Estimates, from a fitted model

ML-estimated lattice thermal conductivity [W/m·K]:
AgCoCrNb2O8: 3.86
Nb0.85CaSb0.96As0.04: 2.88
Bi3CaSbTe7: 0.74
GeTb2Te4: 0.78
Al5RbS8 (F-43m): 2.71
Al0.35In0.65CuTe2: 3.83
K0.13Ag0.87GaTe2: 0.70
Bi2YZn2 (P-3m1): 2.55
Ge3Se2Sn2Te3: 0.82
FeGa2Te: 2.51
Ca0.98Fe4Sb8.456Ga3.624 (Im-3): 1.65
Zr0.8Ti0.2NiSb: 3.94
CoHfLi (F-43m): 9.9
Ba0.0094Yb0.9306Fe4Sb12.07: 1.24
Ta2NiTe6: 2.77
CdGaSbTe: 5.1
BaSn2Pt2: 1.85
PtSSe: 22.5
CoHo2In8: 2.26
Ba1.88Cu0.12ZnSb2: 0.75
cesium stannate: 1.53
Ag0.73Cu2.27PS4: 1.02
Cs7Si2As5: 0.50
Ba0.094Sr0.846Fe4Sb12.08: 1.71
Eu3.65Y0.35Bi3: 1.10
CoBiSeO: 2.41
CdS5Si2: 2.87
As2MgZn2: 1.67
Be2EuSb2 (P-3m1): 6.7
As3MnO7Sb: 1.56
BiS3Si: 1.80
CsEuSb: 0.67